Surrogate-model predictions

crystal, method, remark, work of separation [J/m^2]
chalcopyrite-type CuPN2 (110) grown on orthorhombic CuSbS2 (001), ML-r2SCAN+rVV10, -, 1.03
RuAl (110)/LiF (110), ML-r2SCAN+rVV10, this method failed a lab check: a work of adhesion's change between two substrates, 0.69
rhombohedral HgIn (11-20) grown on orthorhombic Ir3Si4 (100), ML-r2SCAN+rVV10, -, 1.99
hexagonal Mn5Ge3 (10-10) grown on hexagonal VB2 (10-11), ML-r2SCAN+rVV10, -, 2.73
P63mc ZnO(10-10) on P4/mmm K2PdCl4(111), ML-r2SCAN+rVV10, -, 0.48
TaN (10-11) (P-6m2) grown on CsCl-type TlCl (100), ML-r2SCAN+rVV10, this method failed a lab check: work of separation, 1.27
hexagonal Zr5Al3C (10-10) grown on cubic LaCd (100), ML-r2SCAN+rVV10, -, 2.34
tetragonal NbP (101) grown on tetragonal ZnF2 (100), ML-r2SCAN+rVV10, this method failed a lab check: work of separation, 1.41
rhombohedral NaHoS2 (0001) grown on β-KBiS2 (11-20), ML-r2SCAN+rVV10, -, 0.51
rhombohedral HgIn (01-12) grown on hexagonal AlN (11-20), ML-r2SCAN+rVV10, this method failed a lab check: work of separation, 0.94
hexagonal WC (11-20) grown on tetragonal CsAgO (110), ML-r2SCAN+rVV10, this method failed a lab check: work of separation, 1.18
P6/mmm MgB2(0001) on P-6m2 WC(10-10), ML-r2SCAN+rVV10, -, 4.51